Machine-learning estimates, not calculations

ML-r2SCAN+rVV10 predicts that Fm-3m GdSb(100) on Fm-3m CaS(100) (remark: this method failed a lab check: work of separation) has a work of interfacial separation of 0.72 J/m^2.

ML-r2SCAN+rVV10 predicts that a film of La (111) on Pb-ended tetragonal perovskite-structured PbTiO3 (100) (remark: this method failed a lab check: a work of adhesion's change between two substrates) has a work of separation (WoS) of 1.42 J/m^2.

ML-r2SCAN+rVV10 predicts that a film of Ir (111) on thortveitite-structured Y2Si2O7 (110) (remark: this method failed a lab check: a work of adhesion's change between two substrates) has a work of separation (WoS) of 1.09 J/m^2.

ML-r2SCAN+rVV10 gives Fd-3m YIr2(110) on I41/a CaMoO4(001) (remark: this method failed a lab check: work of separation) a work of interfacial separation of 1.52 J/m^2.

ML-r2SCAN+rVV10 gives a Pb (100)/BeSe (100) junction (remark: this method failed a lab check: work of separation) a work of interfacial separation of 0.56 J/m^2.

ML-r2SCAN+rVV10 gives a Fe4N (110)/Ti3AlC2 (0001) junction a work of interfacial separation of 4.43 J/m^2.

ML-r2SCAN+rVV10 gives a TaGe2 (10-10)/ZrN (100) junction a work of interfacial separation of 2.54 J/m^2.

ML-r2SCAN+rVV10 predicts that a film of Pd (001) on rutile-structured IrO2 (100) (remark: this method has passed no lab check, and failed one on pairs that react) has a work of separation (WoS) of 2.49 J/m^2.

ML-r2SCAN+rVV10 gives a δ-NbN (100)/PbTe (100) junction (remark: this method failed a lab check: work of separation) a work of interfacial separation of 1.11 J/m^2.

ML-r2SCAN+rVV10 gives an YbIn (111)/MgF2 (101) junction (remark: this method failed a lab check: work of separation) a work of interfacial separation of 0.83 J/m^2.

ML-r2SCAN+rVV10 gives an Ag3PS4 (100)/CaO (100) junction a work of interfacial separation of 0.71 J/m^2.

ML-r2SCAN+rVV10 gives an YGe (010)/RbNdSe2 (10-11) junction (remark: this method failed a lab check: work of separation) a work of interfacial separation of 0.76 J/m^2.

ML-r2SCAN+rVV10 predicts that I4/mcm Zr2Si(001) on P4/nmm LaOCl(001) (remark: this method failed a lab check: work of separation) has a work of interfacial separation of 0.96 J/m^2.

ML-r2SCAN+rVV10 predicts that a ZrH2 (101)/hexagonal NbN (10-10) junction has a work of interfacial separation of 2.88 J/m^2.

ML-r2SCAN+rVV10 gives Fm-3m K2Te(110) on F-43m TiNiSn(110) a work of interfacial separation of 0.98 J/m^2.

ML-r2SCAN+rVV10 predicts that a RhTe (10-10)/CoB (210) junction has a work of interfacial separation of 1.74 J/m^2.

ML-r2SCAN+rVV10 gives a Pt3Si (10-1)/Ca3Ti2O7 (100) junction (remark: this method failed a lab check: work of separation) a work of interfacial separation of 1.66 J/m^2.

ML-r2SCAN+rVV10 gives a LuRh2 (110)/CeO2 (110) junction (remark: this method failed a lab check: work of separation) a work of interfacial separation of 2.37 J/m^2.

ML-r2SCAN+rVV10 predicts that I4/mcm Ta2Ni(110) on P63/mmc LiNbO2(0001) (remark: this method failed a lab check: work of separation) has a work of interfacial separation of 1.46 J/m^2.

ML-r2SCAN+rVV10 predicts that a film of Zr (0001) on Si-ended A15-structured V3Si (111) (remark: this method has passed no lab check, and failed one on pairs that react) has a work of separation (WoS) of 4 J/m^2.

ML-r2SCAN+rVV10 predicts that a Nb2AlC (0001)/SrO (100) junction (remark: this method failed a lab check: work of separation) has a work of interfacial separation of 1.18 J/m^2.

ML-r2SCAN+rVV10 predicts that Ag(111) on K-ended KMgF3(001) (cubic perovskite structure) (remark: this method failed a lab check: a work of adhesion's change between two substrates) has a work of separation (WoS) of 0.28 J/m^2.

ML-r2SCAN+rVV10 gives P42/mnm CoGa3(100) on Im-3m Nb(110) a work of interfacial separation of 3.69 J/m^2.

ML-r2SCAN+rVV10 gives Pm-3m MgAu(100) on I4/mmm Ba2ZrO4(001) (remark: this method failed a lab check: work of separation) a work of interfacial separation of 0.97 J/m^2.

ML-r2SCAN+rVV10 gives a Gd2Sn2O7 (110)/LaSb5O12 (10-14) junction a work of interfacial separation of 1.3 J/m^2.

ML-r2SCAN+rVV10 gives a film of Ni (111) on wurtzite-structured BeO (11−20) (remark: this method failed a lab check: a work of adhesion's change between two substrates) a work of separation (WoS) of 0.91 J/m^2.

ML-r2SCAN+rVV10 gives a Co2Al9 (001)/Mo (100) junction a work of interfacial separation of 4.89 J/m^2.

ML-r2SCAN+rVV10 gives an YPt2 (111)/Ag2SeO4 (001) junction (remark: this method failed a lab check: work of separation) a work of interfacial separation of 2.83 J/m^2.

ML-r2SCAN+rVV10 gives P-6m2 MoC(10-10) on P212121 BeO2H2(001) (remark: this method failed a lab check: work of separation) a work of interfacial separation of 0.64 J/m^2.

ML-r2SCAN+rVV10 gives a PtIn2 (111)/TlInSe2 (110) junction (remark: this method failed a lab check: work of separation) a work of interfacial separation of 0.86 J/m^2.

ML-r2SCAN+rVV10 gives a film of CuAu (101) on fluorite-structured BaF2 (110) (remark: this method failed a lab check: a work of adhesion's change between two substrates) a work of separation (WoS) of 0.44 J/m^2.

ML-r2SCAN+rVV10 predicts that Fm-3m Co(110) on I-43d Cu15Si4(110) has a work of interfacial separation of 3.96 J/m^2.